Estimates, from a fitted model

Columns: ML-estimated direct band-gap energy [electronvolts]; ML-estimated atomic volume [Å³ per atom]
Ag4TiS4 | 2.0, 21.3
Ge6Te10Pb | 0.75, 30.7
PdSe1.6S0.4Cl6 | 2.5, 27.2
Nd1.24Bi0.76S3 | 1.6, 23.3
CuC2Cl8 | 3.3, 23.8
SiSeS | 3.5, 26.3